Estimated by a model fitted to DFT

crystal, theory, remark, result
Fm-3m ZrO2(110) on Fm-3m Cs2TeCl6(110), ML-r²SCAN+rVV10, -, work of separation (WoS) 0.4 J/m²
film of LaH2(111) on ZrC(100), ML-r²SCAN+rVV10, -, work of separation (WoS) 1.8 J/m²
film of Th2N2Te(102) on Ca2PI(0001), ML-r²SCAN+rVV10, -, work of separation (WoS) 0.31 J/m²
Fm-3m Cu(110) on C2/m Nb2Se(001), ML-r²SCAN+rVV10, -, work of separation (WoS) 1.9 J/m²
film of Cu2O(110) on cubic CdSe(110), ML-r²SCAN+rVV10, -, work of separation (WoS) 1.17 J/m²
film of bcc W(110) on Nb4O5(201), ML-r²SCAN+rVV10, -, work of separation (WoS) 3.1 J/m²
film of Pm(0001) on Ca3VN3(010), ML-r²SCAN+rVV10, this method failed a lab check: work of separation, work of separation (WoS) 1.42 J/m²
film of β-W(110) on Mo5Ge3(100), ML-r²SCAN+rVV10, -, work of separation (WoS) 3.92 J/m²
film of MoC(10-11) on TbMg(100), ML-r²SCAN+rVV10, -, work of separation (WoS) 3.42 J/m²
film of GaP(111)B on AlAs(111)A, ML-r²SCAN+rVV10, -, work of separation (WoS) 2.71 J/m²
P4/mmm TaRu(101) on C2/m Sc2Si2O7(010), ML-r²SCAN+rVV10, this method failed a lab check: work of separation, work of separation (WoS) 1.79 J/m²
film of Nb3Te(100) on Ta2C(0001), ML-r²SCAN+rVV10, -, work of separation (WoS) 3.99 J/m²
film of In(110) on Ta4N5(100), ML-r²SCAN+rVV10, -, work of separation (WoS) 1.63 J/m²
film of Cr3C2(001) on CdGeAs2(101), ML-r²SCAN+rVV10, this method failed a lab check: work of separation, work of separation (WoS) 2.33 J/m²
I4/mmm Pt2Si(112) on P6/mmm HfB2(0001), ML-r²SCAN+rVV10, -, work of separation (WoS) 4.99 J/m²
film of HfSi2(010) on MoSi2(001), ML-r²SCAN+rVV10, -, work of separation (WoS) 3.48 J/m²
film of Y4C5(010) on Ni2Ge(001), ML-r²SCAN+rVV10, -, work of separation (WoS) 3.88 J/m²
Ti(0001) on OsO2(110) (rutile structure), ML-r²SCAN+rVV10, "this method has passed no lab check, and failed one on pairs that react", interfacial cleavage energy 6.44 J/m²
film of tetragonal ZrO2(101) on AlNbO4(001), ML-r²SCAN+rVV10, -, work of separation (WoS) 1.99 J/m²
P21/c MoO2(010) on C2/c Nb2O5(100), ML-r²SCAN+rVV10, this method failed a lab check: work of separation, work of separation (WoS) 1.17 J/m²
C2/m TaSb2(20-1) on Pnma PdGe(011), ML-r²SCAN+rVV10, -, work of separation (WoS) 1.54 J/m²
R-3m RbSmO2(10-11) on Fd-3m Si(111), ML-r²SCAN+rVV10, -, work of separation (WoS) 0.98 J/m²
TaN-ended Ta2N(−12−11) (ε-Fe2N type)/Rh(111) interface, ML-r²SCAN+rVV10, "this method has passed no lab check, and failed one on pairs that react", interfacial cleavage energy 5.18 J/m²
film of TiCoSb(110) on PtGeSe(010), ML-r²SCAN+rVV10, -, work of separation (WoS) 1.64 J/m²
Si-ended Mo3Si(110) (A15 type)/V(110) interface, ML-r²SCAN+rVV10, "this method has passed no lab check, and failed one on pairs that react", interfacial cleavage energy 4.77 J/m²
film of Co2Si(001) on FeBO3(10-14), ML-r²SCAN+rVV10, this method failed a lab check: work of separation, work of separation (WoS) 1.4 J/m²
film of Ru(10-10) on Co2Si(101), ML-r²SCAN+rVV10, -, work of separation (WoS) 5.45 J/m²
Fm-3m TbTe(100) on Pnma TcP3(100), ML-r²SCAN+rVV10, this method failed a lab check: work of separation, work of separation (WoS) 1.39 J/m²
film of Ba2Nb5O9(001) on ScB2(10-11), ML-r²SCAN+rVV10, -, work of separation (WoS) 1.87 J/m²
film of CrO2(110) on TbHg(110), ML-r²SCAN+rVV10, -, work of separation (WoS) 3.59 J/m²
film of Ta5B6(010) on Zr(0001), ML-r²SCAN+rVV10, -, work of separation (WoS) 5.44 J/m²
film of TiN(100) on cubic ZrO2(110), ML-r²SCAN+rVV10, this method failed a lab check: work of separation, work of separation (WoS) 1.58 J/m²